Estimates, from a fitted model

Ti2Ag3's room-temperature ML-estimated formation enthalpy is -0.01 eV/atom. VH2N's room-temperature ML-estimated formation enthalpy is -0.48 eV/atom. N4Tm's room-temperature ML-estimated formation enthalpy is -0.40 eV/atom. CdSe0.57Te0.43's room-temperature ML-estimated formation enthalpy is -0.57 eV/atom. Li3InN2's room-temperature ML-estimated formation enthalpy is -0.52 eV/atom. SnHBr's room-temperature ML-estimated formation enthalpy is -0.26 eV/atom. SrFe3's room-temperature ML-estimated formation enthalpy is 0.08 eV/atom. Ge7Pb2O16's room-temperature ML-estimated formation enthalpy is -1.76 eV/atom.